Surrogate-model predictions

Task: estimate the ML-HSE06 hybrid DFT result for Sc on C's site next to Sc on Si's site in 4H-SiC (P63mc).
Answer: binding energy of the complex (energy cost of separating the pair) for (Sc_C–Sc_Si)[+] formed from Sc_C[2+] + Sc_Si[-] 1.87 eV

Task: estimate the estimated HSE06 hybrid DFT result for Ba incorporated on the Hf sublattice complexed with C incorporated on the O sublattice in o-HfO₂ (Pca2₁).
Answer: binding energy of the complex (energy cost of separating the pair) for (Ba_Hf–C_O)[4-] formed from Ba_Hf[2-] + C_O[2-] -1.08 eV

Q: What does ML-estimated HSE06 hybrid DFT give for Cu incorporated on the Al sublattice complexed with H in an interstitial position in theta-Al₂O₃?
A: The binding energy of the complex (energy cost of separating the pair) for Fermi level at the conduction band minimum is -0.69 eV.

Q: What does estimated HSE06 hybrid DFT give for Sn incorporated on the Ga sublattice complexed with Ta incorporated on the Ga sublattice in GaN?
A: The binding energy of the complex (energy cost of separating the pair) for (Sn_Ga–Ta_Ga)[3+] formed from Sn_Ga[+] + Ta_Ga[2+] is -0.87 eV.